the RuW18S35 (0001) surface [P3m1, No. 156] (from the bulk band edges) was studied in ML-r²SCAN+rVV10, where its ionisation energy equals 5.40 eV.
The (110) surface of Rb2MnTe2 [Ibam] (from the bulk band edges) was studied in ML-HSE06, where its ionisation energy equals 3.43 eV.
Within ML-r2SCAN, the (110) surface of C9H7NO4Zn [C2/c] (from the bulk band edges) is found to have an ionisation energy of 6.64 eV.
A (10-12) slab of NiSb2O6 (nickel(II) antimonate) [P-31m, No. 162] (from the bulk band edges) was studied in ML-HSE06, where its ionisation energy equals 8.85 eV.
the CaZrO2S (110) surface [P4mm, No. 99] (from the bulk band edges) was studied in ML-r2SCAN, where its ionisation energy equals 6.28 eV.
The (102) surface of NiPN2 [I-42d] (from the bulk band edges) was studied in ML-HSE06, where its ionisation energy equals 6.47 eV.
The (01-12) surface of CaZr(BO3)2 [R-3c] (from the bulk band edges) was studied in ML-HSE06, where its ionisation energy equals 8.68 eV.
Within ML-r²SCAN+rVV10, the FePtP6 (111) surface [Pn-3, No. 201] (from the bulk band edges) is found to have an ionisation energy of 4.77 eV.
Within ML-r²SCAN+rVV10, the (001) surface of MgZn2GaAgTe4S [I-42m] (from the bulk band edges) is found to have an ionisation energy of 5.35 eV.
the TlAlI4 (100) surface [P21/c, No. 14] (from the bulk band edges) was studied in ML-r²SCAN+rVV10, where its ionisation energy equals 6.62 eV.
The (001) surface of Al2(B3O7)(ONa) [Pnma] (from the bulk band edges) was studied in ML-r2SCAN, where its ionisation energy equals 7.51 eV.
Within ML-r2SCAN, the Cd3B2S6 (10-1) surface [C2/c, No. 15] (from the bulk band edges) is found to have an ionisation energy of 6.20 eV.